ML estimates for possibly hypothetical materials.

## P-3m1 CaI2(0001) on F-43m CdS(111)A
ML-r2SCAN+rVV10 with HSE06 band edges results
VBO (CaI2 relative to CdS): -1.37 eV

## PrOBr (001) [P4/nmm] on MoSe2 (0001) [P63/mmc]
ML-r2SCAN+rVV10 with HSE06 band edges results
remark: 4f levels left out
VBO (PrOBr relative to MoSe2): -2.39 eV

## Ba2ZnN2 (001) [I4/mmm] on Si2CN4 (100) [Aea2]
ML-r2SCAN+rVV10 with HSE06 band edges results
VBO (Ba2ZnN2 relative to Si2CN4): 2.61 eV

## RbTmS2 (0001) [R-3m] on InP (100) [F-43m]
ML-r2SCAN+rVV10 with HSE06 band edges results
remark: 4f levels left out
VBO (RbTmS2 relative to InP): 0.77 eV